Estimates, from a fitted model

For each compound: ML-estimated total thermal conductivity [W/(m K)]; ML-estimated Young modulus [GPa]; ML-estimated Debye characteristic temperature [kelvin]; ML-estimated formation enthalpy [eV/atom]
CdSnBr4 | 0.493, 23, 136, -0.9
Hf2Ge3C5 | 16.6, 210, 431, -0.09
P63mc Sc0.09In0.91N | 23.0, 140, 395, -0.26
Mg3Ge2Te6 | 1.36, 40, 184, -0.61
ScZn2Sb2 | 6.4, 74, 246, -0.47
Pm-3m K3HSe | 1.67, 29, 237, -0.9
Li2Zr0.97Ti0.03TeO6 | 4.21, 210, 581, -2.4
TmCrAs | 4.20, 130, 290, -0.9
S0.995Se0.005 | 1.90, 16, 184, -0.02
Re3P7 | 17.6, 340, 557, -0.47
H0.47Bi0.47Ba0.06Zr0.99V0.01O3 | 1.56, 140, 405, -2.7
Cu3BiS4 | 1.79, 54, 236, -0.29
Mn2TlGaSe4 | 1.13, 39, 182, -0.70
Y1.7Pr0.3O3 | 4.99, 170, 463, -3.9
Ca3Fe2S5 | 2.16, 70, 320, -1.6